Estimates, from a fitted model

For each compound: ML-estimated fundamental band gap [electron volts]; ML-estimated ΔH_f [eV atom⁻¹]; ML-estimated Young modulus [GPa]
GeIrS: 1.3 -0.55 250
Ce3N4 [R-3m]: 1.5 -1.6 160
CsS3F19: 9.1 -2.0 8
BiBa2Se5As: 1.2 -1.2 49
Cs2Co2CF12: 3.3 -2.4 30
Ba0.2Sr0.8AlHGe: 0.69 -0.56 79
Nb2AgTaS10: 1.0 -0.8 64
magnesium gallium oxide (Mg0.41Ga1.59O3) [C2/m]: 5.1 -2.4 200
potassium gallium arsenide (K3GaAs2): 1.1 -0.58 25
La3S7InCu: 2.3 -1.8 75
ordered Ba0.5Ca0.5F2: 10.6 -4.2 78
rubidium lanthanum iodide (Rb2LaI5) [Pnma]: 3.8 -1.7 16
CsPrO2 [R-3m]: 3.9 -2.8 100
Te0.96Se0.04: 0.36 -0.02 41
Cu2Sn0.4Si0.6S3: 1.7 -0.51 80
CaSi0.25Sn0.75O3: 4.7 -2.8 200